Surrogate-model predictions

With ML-predicted HSE06, we obtain for the Ni_Hf-H_i complex in monoclinic HfO2 (P21/c) (remark: shallow levels aren't counted) a distance of the +1/0 level below the conduction band of 4.51 eV.

Calculations on the Re-on-Zr substitution as a nearest neighbour of substitutional Si on the Zr site in monoclinic ZrO2 with surrogate HSE06 (remark: shallow levels aren't counted) yield a +4/+3 transition level relative to the CBM (downward) of 5.16 eV.